Estimates from a network trained on simulations for real and hypothetical materials (not simulated directly)

Within ML-r2SCAN+rVV10, Sn2Rb6S7 (P212121) is found to have an E_f of -1.19 eV per atom.